Approximate values from a learned model for materials that may not exist (not calculations)

Task: estimate the ML-r2SCAN+rVV10 result for Te6O11Br2 [Cmcm].
Answer: mean electron effective mass 1.2 m_e

Task: estimate the ML-r2SCAN+rVV10 result for a film of cubic CoSi(100) on tetragonal BiOF(001) (remark: this method failed a lab check).
Answer: work of separation 0.8 J/m²

Task: estimate the ML-r2SCAN result for Nb3Au on β-Ga2O3(-201).
Answer: interface energy -0.9 J/m²

Task: estimate the ML-r2SCAN result for LaMg3Si3Ru3Rh5 [I4/mmm].
Answer: bulk modulus 155 GPa

Task: estimate the ML-r2SCAN+rVV10 result for a-SiBON (32.1 at.% Si, 6.6 at.% B, 35.5 at.% O and 25.7 at.% N) (remark: a learned potential made the glass).
Answer: density 2.5 g/cm³

Q: What does ML-r2SCAN with HSE06 band edges give for a vacancy on the Lu sublattice in KLuPo₂ [P6₃/mmc, hexagonal] (in the growth that favours it most) (remark: further charges may be stable)?
A: The formation energy with Fermi level in mid gap is 0.8 eV.

Task: estimate the ML-r2SCAN result for the (110) facet of Bi₂NiO₆ [P4₂/mnm, tetragonal].
Answer: surface energy 0.9 J/m2

Task: estimate the ML-HSE06+SOC result for the junction between AlAs₁₋ₓPₓ (x = 0.4375) and Si₀.₅₉₃₇₅Ge₀.₃₄₃₇₅Sn₀.₀₆₂₅ grown on InP(001) (remark: this method failed a lab check).
Answer: hole barrier from the first layer into the second -0.8 eV